A fitted model's guesses for real and hypothetical materials (not first-principles results):

compound & space group & method & enthalpy of formation [eV atom⁻¹] \\
\hline
tetragonal Hf₃MnN₄ & I4/mmm & ML-r2SCAN meta-GGA & -1.64 \\